ML estimates for known or invented materials (not first-principles results).

Compound & Symmetry & Case & Theory & Remark & Result \\
\hline
amorphous Si41Al33Ti22Mg4 oxynitride with 6% N & - & - & ML-HSE & a learned potential made the glass & predicted Eg including tail states 3.88 eV \\
Ti₂HgCdB₃ & P3̄m1, #164 & (112̄1) surface & ML-r2SCAN+rVV10 & - & surface energy per unit area 1.82 J/m^2 \\
Al₀.₅₆₂₅In₀.₄₃₇₅As/In₀.₁₂₅Al₀.₈₇₅As₀.₁₂₅P₀.₈₇₅ interface grown on GaAs(001) & - & - & ML-HSE06 with spin–orbit coupling & this method failed a lab check & band offset CBM(In₀.₁₂₅Al₀.₈₇₅As₀.₁₂₅P₀.₈₇₅) − CBM(In₀.₄₃₇₅Al₀.₅₆₂₅As) -0.34 eV \\
Ti₃Mn₄V₅P₄N₇ & R3̄m, #166 & - & ML-GGA-PBEsol & - & room-temperature resistivity 86 uOhm cm \\
Mo₂N & Pmmn, #59 & v_N×, nitrogen-rich environment & ML-r²SCAN & - & defect formation enthalpy ΔHf 1.75 eV \\
ZnGaCH & R3̄m, #166 & temperature: 300 & ML-r²SCAN & - & lattice contribution to the thermal conductivity at 300 K (directional average, single isotope per element, r2SCAN + BTE) 6.1 W/mK \\
SrHo₂PdO₅ & P4/mbm, #127 & (110) surface, from the bulk band edges & ML-r²SCAN & 4f levels left out & ionization energy 3.48 eV \\
SrAlF₅ & P2₁, #4 & - & ML-r²SCAN & - & ε∞ 2.07 \\
Ba₂ThMoO₆ & I4/m, #87 & (110) surface, from the bulk band edges & ML-r2SCAN+U & - & ionization energy 2.71 eV \\
BaCuScTe₂Se & Cmcm, #63 & Sb_Te, defect formation energy minimized over growth conditions & ML-r2SCAN+rVV10 with HSE06 band edges & further charges may be stable & midgap formation energy 0.96 eV \\
Y₁₆Bi₁₅AcO₄₈ & P1, #1 & - & ML-HSE & - & predicted energy gap 3.47 eV \\
Ta₃Cu₄Te₂Pd₂Au₄ & Pnma, #62 & Pd_Ta–Ta_Pd double antisite, charge: 0 & ML-r2SCAN+rVV10 & - & formation energy of a pair of neighbouring anti-site defects 1.33 eV \\
a-Te–Y–O (23 at.% Te, 12.4 at.% Y and 64.6 at.% O) & - & - & ML-r2SCAN+rVV10 & a learned potential made the glass & density (d) 5.34 g/cm³ \\
Sc₃Ti₂V₃C₄N₄ & Pm3̄m, #221 & - & ML-r²SCAN & - & average linear thermal expansion coefficient at 300 K 8.3 ×10⁻⁶ K⁻¹ \\
CaLa₂ZrO₆ & R3̄, #148 & - & ML-r²SCAN & - & rigidity modulus 58 GPa \\
MnNi4Al3 & Im-3m & - & ML-r²SCAN & - & Drude plasma energy ħΩ_p 5.69 eV \\
AlAs (001) covered by Pd₂Si & - & - & ML-r²SCAN & - & interface energy E_int 0.99 J/m^2 \\
Pt3Sn(111) on Bi2O3(010) (bismite structure) & - & - & ML-r2SCAN+rVV10 with HSE06 band edges & - & n-type Schottky barrier height 1.60 eV \\
β-In₀.₅Al₁.₅O₃/β-Ga₂O₃ interface grown on β-AlGaO₃(2̄01) & - & - & an ML model of a dielectric-dependent hybrid with spin–orbit coupling & this method failed a lab check & band offset CBM(β-Ga₂O₃) − CBM(β-Al₁.₅In₀.₅O₃) -0.93 eV \\
IrSc electrode on SiO₂ & - & - & ML-r²SCAN & a learned potential made the glass; this method failed a lab check & effective work function (EWF) 3.50 eV \\
GdB6 on Cd2SeTe(001) & - & - & ML-r2SCAN with HSE06 band edges & this method failed a lab check; 4f levels left out & n-type Schottky barrier height -0.13 eV \\
K₂BrCl₅ & P2₁/m, #11 & (101) surface & ML-r2SCAN+rVV10 & - & surface energy per unit area 0.19 J/m^2 \\
Mg₃Se₂S & P3m1, #156 & (112̄0) surface & ML-r2SCAN+rVV10 & - & surface energy per unit area 0.63 J/m^2 \\
Cr3MoSe8 & Pm & - & ML-rev-vdW-DF2 & - & enthalpy of formation -0.50 eV per atom \\
BaMgSe₂ & I4̄2d, #122 & - & ML-HSE & - & predicted energy gap 3.08 eV \\
LiRh₂Sc & I4/mmm, #139 & - & ML-r²SCAN & - & rigidity modulus 49 GPa \\
a-Si–Al–O–N (25.1 at.% Si, 15.4 at.% Al, 31.5 at.% O and 27.9 at.% N) & - & - & ML-r2SCAN with HSE06's shift & a learned potential made the glass; this method failed a lab check & predicted optical gap E_opt from Tauc extrapolation 5.17 eV \\
NiV₃O₆ & Pmm2, #25 & - & ML-r²SCAN & - & Drude plasma energy ħΩ_p 0.77 eV \\
Mg₂YRbTe₄ & P2/m, #10 & - & ML-r2SCAN+rVV10 & - & predicted energy gap 1.45 eV \\
Ag₂Sc₂HfS₆ & P3̄1m, #162 & - & ML-r²SCAN & - & bulk modulus 66 GPa \\
Tl2ZnF4 & I4/mmm & - & ML-r²SCAN & - & ε∞ 3.40 \\
SrLa₂Al₂O₇ & I4/mmm, #139 & Cl_O & ML-r2SCAN with HSE06 band edges & further charges may be stable & (0/+) donor level above the valence band 4.37 eV \\